Properties predicted by machine learning for possibly hypothetical materials.

Compound & Theory & Remark & Valence band discontinuity ΔE$_{v}$ (positive if higher in the film) [eV] \\
\hline
CaPdF$_{6}$(01-12)/BP(110) heterojunction & ML-r2SCAN+rVV10 with HSE06 band edges & - & -3.02 \\
SrGeTeO$_{6}$(11-20)/BeO(10-10) heterojunction & ML-r2SCAN+rVV10 with HSE06 band edges & - & -0.41 \\
Pnma CuSbS2(001) on P-3m1 Sm2O2S(01-11) & ML-r2SCAN+rVV10 with HSE06 band edges & 4f levels left out & 0.85 \\
InGaO$_{3}$(11-20)/K$_{3}$Bi(0001) heterojunction & ML-r2SCAN+rVV10 with HSE06 band edges & - & -3.01 \\
CdO(100)/Ca$_{4}$As$_{2}$O(001) heterojunction & ML-r2SCAN+rVV10 with HSE06 band edges & - & -1.61 \\
Ba$_{3}$In$_{2}$O$_{6}$(001)/SrZnO$_{2}$(101) heterojunction & ML-r2SCAN+rVV10 with HSE06 band edges & - & 0.17 \\
PdS(110)/Ag$_{2}$O(110) heterojunction & ML-r2SCAN+rVV10 with HSE06 band edges & - & -0.25 \\
InTaO$_{4}$(010)/ZnSnF$_{6}$(01-12) heterojunction & ML-r2SCAN+rVV10 with HSE06 band edges & - & 2.65 \\
rhombohedral LaAlO$_{3}$(10-14)/PbBr$_{2}$(101) heterojunction, coincidence cell 2 & ML-r2SCAN+rVV10 with HSE06 band edges & - & -0.54 \\
Lu$_{2}$O$_{3}$(110)/InP(110) heterojunction, coincidence cell 2 & ML-r2SCAN+rVV10 with HSE06 band edges & - & -1.76 \\
ZnO(0001)A/CuInSe$_{2}$(103) heterojunction, coincidence cell 2 & ML-r2SCAN+rVV10 with HSE06 band edges & - & -1.54 \\
AlNbO$_{4}$(001)/CdZnTe$_{2}$(100) [zincblende (110)] heterojunction & ML-r2SCAN+rVV10 with HSE06 band edges & - & -3.38 \\